ML-DFT (r2SCAN) predicts that melt-quenched amorphous (MgO)0.635(SiO2)0.307(Y2O3)0.058 (remark: a learned potential made the glass) has a ΔE_form of -3.03 eV/atom.
ML-r2SCAN+rVV10 predicts that the HfC(110)–Na(110) interface (remark: this method failed a lab check) has an ideal work of separation (W_sep) of 1.76 J/m².
ML-DFT (r2SCAN) predicts that amorphous Ga32Sb9Se59 (remark: a learned potential made the glass) has a static relative permittivity εr of 14.5.
ML-HSE06 + spin-orbit coupling gives an Al0.0625Ga0.9375As0.1875P0.8125/AlSb heterostructure (substrate: Al0.5625Ga0.4375As(001)) (remark: this method failed a lab check) an Ev(Al0.0625Ga0.9375As0.1875P0.8125) - Ev(AlSb) of -0.90 eV.
ML-r2SCAN+rVV10 predicts that α-Ti3AlC2(0001)/orthorhombic FeSi2(110) (remark: this method failed a lab check) has a separation work of 4.30 J/m².
ML-DFT (r2SCAN) gives LaSc3O6 (space group Ia-3, no. 206) a bulk elastic modulus of 160 GPa.
ML-HSEsol gives CaHgBe2Se4 (space group I-42m, no. 121) (remark: without LO-TO splitting) a highest optical phonon frequency at Γ of 470 cm⁻¹.
ML-DFT (r2SCAN) gives melt-quenched amorphous Al2O3–SrO–TiO2 (73.9 mol% Al2O3, 17.4 mol% SrO, 8.7 mol% TiO2) (remark: a learned potential made the glass) an estimated energy gap including band tails of 3.47 eV.
ML-HSE06 + spin-orbit coupling gives a GaAs/In0.125Al0.6875Ga0.1875P heterostructure (substrate: ZnSe(001)) (remark: this method failed a lab check) an Ec(In0.125Al0.6875Ga0.1875P) - Ec(GaAs) of -0.11 eV.
ML-DFT (r2SCAN) gives K3SiTe3 (space group C2/m, no. 12) a heat of formation of -1.00 eV/atom.
ML-r2SCAN+rVV10 on a learned potential's paths gives Se migration by the vacancy mechanism in LiTaSe2 (space group P63/mmc) (charge: -2, path: the easiest) a barrier height for migration of 1.72 eV.
ML-DFT (r2SCAN) gives Y3Co6Sn5 (space group Immm, no. 71) an intraband plasma frequency of 1.91 eV.
ML-r2SCAN+U gives CuNiCoFeO4 (space group P4mm, no. 99) (calculated at 300 K) an isotopically pure lattice thermal conductivity of 17.7 W/(m K).
an ML model of a learned potential gives amorphous Te55Al35Y10 oxide a ρ of 4.23 g/cm3.
ML-r2SCAN+U gives Ni6WO9 (space group R-3) (remark: without LO-TO splitting) a highest optical phonon frequency at Γ of 763 cm⁻¹.
ML-DFT (r2SCAN) predicts that a neutral calcium-site vacancy in CaPd5As3 (space group Cmcm, no. 63) (Ca-rich limit) has an E_f of 3.46 eV.
ML-r2SCAN+rVV10 predicts that C10H13NO (space group C2/c, no. 15) has an estimated energy band gap of 3.76 eV.
ML-DFT (r2SCAN) predicts that amorphous Ta74Ti18Hf8 oxide (remark: a learned potential made the glass) has a static relative permittivity εr of 20.2.
ML-HSE06 + spin-orbit coupling gives In0.875Al0.125P/In0.3125Al0.6875As on In0.625Al0.375As(001) (remark: this method failed a lab check) an Ev(In0.875Al0.125P) - Ev(In0.3125Al0.6875As) of -0.18 eV.
ML-hybrid DFT (HSE06) predicts that MgBeFe2Te4 (space group P-4m2, no. 115) has an electronic part of the relative permittivity (εel) of 7.07.
ML-DFT (r2SCAN) gives melt-quenched amorphous (SiO2)0.795(Al2O3)0.205 (remark: a learned potential made the glass) an estimated energy gap including band tails of 4.77 eV.
ML-DFT (r2SCAN) predicts that a crystalline Zr3WC4 gate electrode on a-ZrO2, with 7 interfacial O atoms per nm² (remark: a learned potential made the glass; this method failed a lab check) has an effective workfunction Φ_eff of 3.78 eV.
ML-DFT (r2SCAN) gives NbCo4Ni (space group F-43m, no. 216) an estimated energy band gap of 0.00 eV.
ML-DFT (r2SCAN) predicts that melt-quenched amorphous (La2O3)0.336(SiO2)0.571(Ta2O5)0.093 (remark: a learned potential made the glass) has a ΔE_form of -3.36 eV/atom.